Estimates from a network trained on simulations for materials that may not exist (not simulated directly)

We ran ML-r²SCAN+rVV10 on monoclinic Y3Se2S2 [C2/m, no. 12] and found that its daylight through a 10 nm film is 91 %. We ran ML-r²SCAN on orthorhombic Au6Ca5Sr [Cmmm, no. 65] and found that its daylight through a 10 nm film is 61 %. We ran ML-r²SCAN on CaRh4P3 [P4/mmm] and found that its daylight through a 10 nm film is 23 %. When RuRh6Ga [P4/mmm] is calculated with ML-r²SCAN, the daylight through a 10 nm film is 9 %.